Calculated results with some random noise added

compound  system  method  remark  transition level above valence band (+3/+2) [eV]
m-HfO2  nearest-neighbour configuration of one Y atom in place of a host Hf atom and one N atom in place of a host O atom  approximate HSE06  the host may rearrange around N_O–Y_Hf(+2)  1.58